# Learned estimates of DFT results for known or invented materials (not simulated directly)

According to ML-r2SCAN, tetragonal CdBeSe2 in P-4m2 has a total (electronic + ionic) dielectric constant of 9.2.